Properties predicted by machine learning for known or invented materials.

Task: estimate the ML-r2SCAN shifted to the HSE06 gap result for Al2FeTe4 in No. 82.
Answer: long-wavelength limit of the optical refractive index n∞ 2.56

Q: What does ML-r2SCAN shifted to the HSE06 gap give for Tl2GeW3O12 in No. 166?
A: The long-wavelength limit of the optical refractive index n∞ is 2.25.

Q: What does ML-r2SCAN+rVV10 shifted to the HSE06 gap give for ordered Cs0.5K0.5GaI4 in No. 148?
A: The long-wavelength limit of the optical refractive index n∞ is 1.94.

Q: What does ML-r2SCAN shifted to the HSE06 gap give for neodymium sesquioxide in No. 33?
A: The long-wavelength limit of the optical refractive index n∞ is 2.01.

Q: What does ML-r2SCAN+U shifted to the HSE06 gap give for MoCu3Ti3Mg2S6O7 in No. 5?
A: The long-wavelength limit of the optical refractive index n∞ is 2.67.

Task: estimate the ML-r2SCAN+rVV10 shifted to the HSE06 gap result for N10H10V in No. 14.
Answer: long-wavelength limit of the optical refractive index n∞ 1.74

Task: estimate the ML-r2SCAN shifted to the HSE06 gap result for Ta6Tl8O19 in No. 87.
Answer: long-wavelength limit of the optical refractive index n∞ 2.33

Q: What does ML-r2SCAN shifted to the HSE06 gap give for VPdKO4 in No. 12?
A: The long-wavelength limit of the optical refractive index n∞ is 2.01.

Q: What does ML-r2SCAN shifted to the HSE06 gap give for TlO2H in No. 62?
A: The long-wavelength limit of the optical refractive index n∞ is 2.21.

Q: What does ML-r2SCAN+rVV10 shifted to the HSE06 gap give for C13H10F2N2O3 in No. 2?
A: The long-wavelength limit of the optical refractive index n∞ is 1.78.

Task: estimate the ML-r2SCAN+rVV10 shifted to the HSE06 gap result for HfLaSbO6 in No. 13.
Answer: long-wavelength limit of the optical refractive index n∞ 1.92

Task: estimate the ML-r2SCAN shifted to the HSE06 gap result for RbPtHF6 in No. 5.
Answer: long-wavelength limit of the optical refractive index n∞ 1.522

Task: estimate the ML-r2SCAN+rVV10 shifted to the HSE06 gap result for Cs2PPd2 in No. 69.
Answer: long-wavelength limit of the optical refractive index n∞ 2.94

Task: estimate the ML-r2SCAN shifted to the HSE06 gap result for Fe2SeS3 in Cc.
Answer: long-wavelength limit of the optical refractive index n∞ 3.73

Q: What does ML-r2SCAN+rVV10 shifted to the HSE06 gap give for Bi2Na2GeSe6 in No. 9?
A: The long-wavelength limit of the optical refractive index n∞ is 2.88.

Q: What does ML-r2SCAN shifted to the HSE06 gap give for Mg5SrSe6 in No. 12?
A: The long-wavelength limit of the optical refractive index n∞ is 2.38.

Task: estimate the ML-r2SCAN shifted to the HSE06 gap result for CdSrF5 in No. 2.
Answer: long-wavelength limit of the optical refractive index n∞ 1.85

Task: estimate the ML-r2SCAN+rVV10 shifted to the HSE06 gap result for Li2H21C15N9O12 in No. 2.
Answer: long-wavelength limit of the optical refractive index n∞ 1.75

Task: estimate the ML-r2SCAN+rVV10 shifted to the HSE06 gap result for Si2H23C23Br8N15 in No. 11.
Answer: long-wavelength limit of the optical refractive index n∞ 1.80

Task: estimate the ML-r2SCAN+rVV10 shifted to the HSE06 gap result for Tl2SeSCl2 in No. 1.
Answer: long-wavelength limit of the optical refractive index n∞ 2.41

Task: estimate the ML-r2SCAN+rVV10 shifted to the HSE06 gap result for Sb2Se2S in No. 160.
Answer: long-wavelength limit of the optical refractive index n∞ 4.58

Task: estimate the ML-r2SCAN+rVV10 shifted to the HSE06 gap result for WZn3O6 in No. 148.
Answer: long-wavelength limit of the optical refractive index n∞ 2.17

Task: estimate the ML-r2SCAN+U shifted to the HSE06 gap result for LiZn7Ni7AlO16 in R3m.
Answer: long-wavelength limit of the optical refractive index n∞ 2.02

Q: What does ML-r2SCAN shifted to the HSE06 gap give for ZrSrBaO4 in No. 79?
A: The long-wavelength limit of the optical refractive index n∞ is 1.95.